In3 Mn12 Rh4 Se24 in P4mm by ML-r²SCAN -> absorptive part of the interband relative permittivity at 1.5 eV 6.3
KAgO in P4/nmm by ML-r2SCAN shifted to the HSE06 gap -> index of refraction at 589 nm 2.03
N2 O1 S3 in C2/m by ML-r2SCAN with spin–orbit coupling -> spin splitting ΔE_VB 0.00 meV
HfTiSn2 in P4/mmm by ML-r²SCAN -> R_min at the reflectivity dip 43.5 %
Sr5TiCu6 in Cmmm by ML-r²SCAN -> lightness (L*) 76.1
B6 Ca1 Hf1 O18 Sr6 in R-3, calcium-site lanthanum, in the growth environment that most promotes this defect by ML-r2SCAN with HSE06 band edges (remark: further charges may be stable) -> formation energy in the +1 charge state with the Fermi level at the valence band maximum -3.66 eV
Ba1 F6 V2 in P-31m by ML-r2SCAN+U shifted to the HSE06 gap -> direct absorption edge (α = 1 μm⁻¹) 4.84 eV
Ag1 Al1 Sr2 in Fm-3m by ML-r²SCAN -> √⟨v_F²⟩ 4.95 ×10⁵ m/s
Au4 Co2 Dy3 Sc4 Sn2 in P-4 by ML-r²SCAN -> absorptive part of the interband relative permittivity at 5 eV 7.65
RbIr2B2 in I4/mmm by ML-r2SCAN+rVV10 -> opaque-surface solar absorptance α_sol 65.9 %
Ga1 P1 S3 Se1 in P1, for T = 300 K by ML-r²SCAN -> lattice thermal conductivity along the c axis 6.7 W m⁻¹ K⁻¹
Cu1 La1 Si2 W2 Zn3 in P1 by ML-r²SCAN (remark: probably metallic, and in good metals electrons carry most of the heat) -> κ_min 0.91 W m⁻¹ K⁻¹
ytterbium dichloride in Pbcm by ML-r2SCAN shifted to the HSE06 gap with spin–orbit coupling -> index of refraction at 589 nm 1.98
Br1 Cl7 Ti3 in P1 by ML-r2SCAN+U+rVV10 -> conduction-band density-of-states effective mass 9.1 m_0
Au1 La3 O7 Si1 in P63 by ML-r²SCAN -> linear pressure coefficient of E_g 4 meV/GPa
Cu25 Hf6 Nb3 Ni1 Sc4 Sn1 in Pmn21 by ML-r²SCAN -> θ_Debye 353 K
Y3BSe6 in Cmc21 by ML-r2SCAN+rVV10 shifted to the HSE06 gap -> refractive index n_c at 589 nm 2.89
NiAl (110) on Cu2HgSiTe4 (001) by ML-r2SCAN+rVV10 with HSE06 band edges (remark: this method failed a lab check) -> φ_Bp 0.39 eV
ScAgPd2Ga2 in P-3m1 by ML-r²SCAN -> absorptive part of the interband relative permittivity at 1.25 eV 18.6
Br8 Mg1 Pb3 in R-3m by ML-r2SCAN+rVV10 -> in-plane (ab) hole effective mass 1.77 m_0
F6 Na2 Sr1 in Cmcm by ML-r2SCAN shifted to the HSE06 gap -> direct absorption edge (α = 10 μm⁻¹) 3.67 eV
Ga3 Hf2 Ni2 Rh4 Ti3 in P-4m2 by ML-r²SCAN -> mean-field ordering temperature 105 K
As13 Ge3 Mn5 Ni4 in Pmma by ML-r²SCAN -> spectral width of the hyperbolic regime 0.000 eV
AgV4O10 in P1, at 300 K by ML-r2SCAN+U -> 90% thermal conductivity accumulation frequency 380 1/cm
Se4 Sn1 Sr3 in P4/mmm by ML-r2SCAN+rVV10 -> V/N 29.7 Å3/atom
Sr2TiO4 in Pnma by ML-r2SCAN shifted to the HSE06 gap -> Abbe number 39.8
Co6 Mg1 P4 in P-6m2 by ML-r²SCAN -> lightness (L*) 75.7
La1 Mg2 Rh1 Sr1 in P4/mmm by ML-r²SCAN -> ω_p,min 3.45 eV
Bi2 Mg1 O6 Pd1 in R3 by ML-r²SCAN -> absolute hydrostatic piezoelectric constant d_h 21.64 pC/N
Be25 Mg1 Te26 in P3, for T = 300 K by ML-r²SCAN -> median τ_ph (heat carriers) 84 ps
MgB-terminated MgB2 (10−14) with a Cu (001) overlayer by ML-r2SCAN+rVV10 (remark: this method failed a lab check) -> W_adh (upper limit 2 × metal surface energy) 2.61 J/m^2
In1 Pt7 in Fm-3m by ML-r²SCAN -> √⟨v_F²⟩ 3.80 ×10⁵ m/s